Estimated by a model fitted to DFT

ML-estimated HSE06 run on hafnon (hafnium silicate), vacancy–La defect pair (v_Si–La_Hf) (remark: shallow levels aren't counted) finished: (-/2-) thermodynamic transition level above the valence band edge = 2.6 eV
ML-estimated HSE06 run on cubic calcium fluoride, H–Be defect pair (H_i–Be_i) (remark: shallow levels aren't counted) finished: (+/-) thermodynamic transition level above the valence band edge = 7.94 eV
ML-HSE06 run on wurtzite AlN (P63mc), C on N's site next to Mn on Al's site (remark: shallow levels aren't counted) finished: acceptor ionization energy (0/-) = 2.3 eV
ML-predicted HSE06 run on monoclinic gallium oxide, Se–Mo defect pair (Se_O–Mo_Ga) (remark: shallow levels aren't counted) finished: (5+/3+) thermodynamic transition level above the valence band edge = 0.68 eV
ML-estimated HSE06 run on zinc selenide (ZnSe), O–Mn defect pair (O_i–Mn_Zn) (remark: shallow levels aren't counted) finished: (+/0) thermodynamic transition level above the valence band edge = 0.38 eV
surrogate HSE06 run on antiferrodistortive strontium titanate, Fe–Ag defect pair (Fe_Ti–Ag_Sr) (remark: shallow levels aren't counted) finished: (-/2-) thermodynamic transition level above the valence band edge = 0.96 eV
ML-predicted HSE06 run on baddeleyite (zirconia), vacancy–P defect pair (v_Zr–P_O) (remark: shallow levels aren't counted) finished: (-/3-) thermodynamic transition level above the valence band edge = 3.61 eV
ML-HSE06 run on 3C-SiC (F-43m), Ti on C's site next to interstitial H (remark: shallow levels aren't counted) finished: (3+/2+) thermodynamic transition level above the valence band edge = 0.12 eV
ML-estimated HSE06 run on germanium (Ge), vacancy–Te defect pair (v_Ge–Te_Ge) (remark: shallow levels aren't counted) finished: acceptor ionization energy (0/-) = 0.23 eV
ML-predicted HSE06 run on HZO (HfZrO4) (Pc), vacancy–Fe defect pair (v_Zr–Fe_Zr), ordered alloy phase (remark: shallow levels aren't counted) finished: (5-/6-) thermodynamic transition level above the valence band edge = 3.83 eV
estimated HSE06 run on m-hafnium oxide, Cu–vacancy defect pair (Cu_i–v_Hf) (remark: shallow levels aren't counted) finished: (2+/+) thermodynamic transition level above the valence band edge = 0.94 eV
ML-predicted HSE06 run on 2H-MoS2 (P63/mmc), Se on S's site next to Zn on Mo's site (remark: shallow levels aren't counted) finished: acceptor ionization energy (0/-) = 0.32 eV
estimated HSE06 run on silicon (Si), Te–Ag defect pair (Te_Si–Ag_Si) (remark: shallow levels aren't counted) finished: acceptor ionization energy (0/-) = 0.91 eV
ML-predicted HSE06 run on gallium nitride (GaN), Ga–Be defect pair (Ga_i–Be_i) (remark: shallow levels aren't counted) finished: (5+/3+) thermodynamic transition level above the valence band edge = 1.27 eV
ML-predicted HSE06 run on zinc-blende SiGe, Mg–C defect pair (Mg_Si–C_Si), ordered alloy phase (remark: shallow levels aren't counted) finished: acceptor ionization energy (0/-) = 0.16 eV
ML-estimated HSE06 run on alpha-quartz silica (P3221), vacancy–Sr defect pair (v_Si–Sr_Si) (remark: shallow levels aren't counted) finished: (2+/+) thermodynamic transition level above the valence band edge = 0.61 eV
ML-estimated HSE06 run on α-alumina, Fe–As defect pair (Fe_Al–As_O) (remark: shallow levels aren't counted) finished: (3+/2+) thermodynamic transition level above the valence band edge = 1.4 eV
surrogate HSE06 run on magnesium oxide (MgO), Hf–Al defect pair (Hf_Mg–Al_Mg) (remark: shallow levels aren't counted) finished: (2+/+) thermodynamic transition level above the valence band edge = 5.28 eV
ML-predicted HSE06 run on ceria (CeO2), Ni–Fe defect pair (Ni_i–Fe_i) (remark: shallow levels aren't counted) finished: (6+/5+) thermodynamic transition level above the valence band edge = 0.6 eV
estimated HSE06 run on wurtzite beryllium oxide, Si–S defect pair (Si_O–S_O) (remark: shallow levels aren't counted) finished: (6+/4+) thermodynamic transition level above the valence band edge = 0.19 eV
surrogate HSE06 run on zinc oxide (ZnO), N–Fe defect pair (N_i–Fe_i) (remark: shallow levels aren't counted) finished: (+/0) thermodynamic transition level above the valence band edge = 2.13 eV
estimated HSE06 run on hexagonal La2O3 (P-3m1), N on O's site next to Sn on La's site (remark: shallow levels aren't counted) finished: (6+/5+) thermodynamic transition level above the valence band edge = 1.02 eV
ML-estimated HSE06 run on 2H-tungsten diselenide (P63/mmc), Zr–Ge defect pair (Zr_W–Ge_W) (remark: shallow levels aren't counted) finished: acceptor ionization energy (0/-) = 0.11 eV
ML-HSE06 run on cubic diamond (carbon), K–Co defect pair (K_i–Co_i) (remark: shallow levels aren't counted) finished: (+/0) thermodynamic transition level above the valence band edge = 3.58 eV
ML-predicted HSE06 run on zinc-blende ZnS (F-43m), Na–Ge defect pair (Na_i–Ge_Zn) (remark: shallow levels aren't counted) finished: (+/-) thermodynamic transition level above the valence band edge = 3.33 eV
surrogate HSE06 run on rutile SnO2 (P42/mnm), Te on O's site next to interstitial Co (remark: shallow levels aren't counted) finished: (2+/+) thermodynamic transition level above the valence band edge = 2.13 eV
ML-HSE06 run on quartz-type germanium dioxide, Y–Sb defect pair (Y_Ge–Sb_Ge) (remark: shallow levels aren't counted) finished: acceptor ionization energy (0/-) = 5.32 eV
surrogate HSE06 run on gallium arsenide (GaAs), Sn–Se defect pair (Sn_Ga–Se_As) (remark: shallow levels aren't counted) finished: (2+/0) thermodynamic transition level above the valence band edge = 1.03 eV
estimated HSE06 run on 2H-tungsten disulfide, Re–Mn defect pair (Re_W–Mn_W) (remark: shallow levels aren't counted) finished: (+/0) thermodynamic transition level above the valence band edge = 0.43 eV
ML-predicted HSE06 run on indium phosphide (InP), Be–S defect pair (Be_i–S_P) (remark: shallow levels aren't counted) finished: (3+/+) thermodynamic transition level above the valence band edge = 0.78 eV
surrogate HSE06 run on IGZO (InGaZnO4) (P2/m), Mn–Ga defect pair (Mn_In–Ga_Zn), ordered alloy phase (remark: shallow levels aren't counted) finished: (2+/+) thermodynamic transition level above the valence band edge = 0.53 eV